Estimated by a model fitted to DFT

zinc blende cadmium telluride (space group F-43m, #216), In_i diffusion, q=+3 / ML-HSE06 / migration barrier 1.1 eV
diamond-cubic germanium (space group Fd-3m, #227), Si–vacancy pair moving on the Ge sublattice, q=-2 / ML-predicted HSE06 / migration barrier 1.34 eV
polar orthorhombic hafnia (space group Pca2_1, #29), Co_i diffusion, q=+1 / surrogate r2SCAN / migration barrier 1.98 eV
anatase titanium dioxide (space group I4_1/amd, #141), F_i diffusion, q=+1 / estimated r2SCAN / migration barrier 1.57 eV
bulk 2H-molybdenum disulphide (space group P6_3/mmc, #194), H_i diffusion, q=+1 / surrogate r2SCAN / migration barrier 0.55 eV
wurtzite beryllium oxide (space group P6_3mc, #186), Hf–vacancy pair moving on the Be sublattice, q=0 / ML-HSE06 / migration barrier 2.84 eV
wurtzite zinc oxide (space group P6_3mc, #186), Ti_i diffusion, q=+2 / surrogate r2SCAN / migration barrier 1.09 eV
zinc blende ZnTe (space group F-43m, #216), Fe_i diffusion, q=+1 / ML-predicted r2SCAN / migration barrier 0.41 eV
bixbyite scandia (space group Ia-3, #206), I_i diffusion, q=+1 / ML-HSE06 / migration barrier 1.6 eV
rhombohedral yttrium oxyfluoride (space group R-3m, #166), Ca–vacancy pair moving on the Y sublattice, q=-4 / ML-r2SCAN / migration barrier 2.85 eV
zinc blende ZnSe (space group F-43m, #216), As–vacancy pair moving on the Se sublattice, q=-1 / ML-estimated HSE06 / migration barrier 2.41 eV
fcc silver (space group Fm-3m, #225), Re–vacancy pair moving on the Ag sublattice / ML-r2SCAN / migration barrier 1.05 eV
corundum aluminum oxide (space group R-3c, #167), Se_i diffusion, q=+6 / surrogate r2SCAN / migration barrier 4.47 eV
fcc copper (space group Fm-3m, #225), Cr–vacancy pair moving on the Cu sublattice / surrogate r2SCAN / migration barrier 0.73 eV
diamond-cubic silicon (space group Fd-3m, #227), Bi–vacancy pair moving on the Si sublattice, q=0 / estimated r2SCAN / migration barrier 1.96 eV
InP (space group F-43m), Pt migration by the interstitial mechanism, zinc-blende, charge 0 / surrogate r2SCAN / migration barrier 0.75 eV
rutile tin dioxide (space group P4_2/mnm, #136), K_i diffusion, q=+1 / surrogate r2SCAN / migration barrier 0.43 eV
rhombohedral lithium tantalate (space group R3c, #161), Ar_i diffusion, q=0 / estimated r2SCAN / migration barrier 1.13 eV
TiN (space group Fm-3m), Ag migration by the vacancy mechanism, rock-salt, on N's site, paired with a vacancy of N / ML-r2SCAN / migration barrier 3.57 eV
bixbyite indium(III) oxide (space group Ia-3, #206), I_i diffusion, q=+1 / ML-r2SCAN / migration barrier 1.2 eV
GeO2 (space group P3121), vanadium migration by the interstitial mechanism, α-quartz, charge +1 / estimated HSE06 / migration barrier 1.02 eV
SiC (space group F-43m), Sn migration by the interstitial mechanism, 3C, charge 0 / estimated r2SCAN / migration barrier 2.68 eV
wurtzite aluminum nitride (space group P6_3mc, #186), As_i diffusion, q=+1 / ML-predicted r2SCAN / migration barrier 1.1 eV
WS2 (space group P63/mmc), P migration by the interstitial mechanism, bulk 2H, charge 0 / estimated r2SCAN / migration barrier 0.93 eV